{"formula": "FeLi2NiN", "sg": "P4/mmm", "xc": "ML-r²SCAN", "unscreened plasma energy of free electrons [eV]": 3.17}
{"formula": "K3Nb2Ge6Te17", "sg": "P3m1", "xc": "ML-r²SCAN+rVV10", "unscreened plasma energy of free electrons [eV]": 1.22}